Machine-learning estimates, not calculations

Formula & Functional & Remark & W_sep [J m-2] \\
\hline
Rh(111) (Fm-3m) grown on GeSb₂Te₄(0001) (R-3m) & ML-estimated r2SCAN+rVV10 & this method failed a lab check: work of separation & 1.9 \\
Cmce Ba2PdF6(100) on I4/mmm Sr3Ti2O7(001) & ML-estimated r2SCAN+rVV10 & - & 0.81 \\